Within an ML model of the study of a defect (r²SCAN, against HSE06's band edges), an interstitial hydrogen atom in RbCuHfS3 (Cmcm, #63) (remark: further charges may be stable) is found to have an energy of formation of the defect with the Fermi energy at the gap centre, in the growth limit that favours it of 1.68 eV.